Machine-learning estimates, not calculations

monoclinic HfO2 (P21/c), Se on O's site next to a vacancy of Hf | ML-HSE06 (remark: shallow levels aren't counted) | transition level ε(0/2−) measured from the VBM 2.63 eV
Si, F_Si–S_Si complex | ML-predicted HSE06 (remark: shallow levels aren't counted) | transition level ε(0/−) measured from the VBM 1.12 eV
zinc-blende SiGe, Au at the Si position paired with vanadium at an interstitial site, ordered alloy structure | estimated HSE06 (remark: shallow levels aren't counted) | transition level ε(0/−) measured from the VBM 0.84 eV
wurtzite AlN (P63mc), Mn on Al's site next to a vacancy of N | ML-predicted HSE06 (remark: shallow levels aren't counted) | transition level ε(3+/2+) measured from the VBM 0.49 eV